- (Br3)(AsF6) (space group P-1): ML-r²SCAN and r²SCAN+rVV10 electronic permittivity 2.80
- Ge3Sb2O9 (space group I-43m): ML-DFT-r2SCAN electronic permittivity by r2SCAN 3.44
- Rb2ZnSi5N2O9 (space group I-4): ML-DFT-r2SCAN electronic permittivity 2.62
- NaPb2GaBr6 (space group R3): ML-DFT-r2SCAN electronic permittivity by r2SCAN 4.40
- RaAlTaO5 (space group C2/c): ML-DFT-r2SCAN electronic permittivity 3.85
- MgCu2BeO4 (space group I-42m): ML-DFT-r2SCAN electronic permittivity by r2SCAN 5.19
- SrHf7Be2Cu2O19 (space group Aea2): ML-DFT-HSE06 electronic permittivity 4.07
- Mn5O8 (space group Pmn21): ML-r²SCAN+U and PBEsol+U electronic permittivity 8.9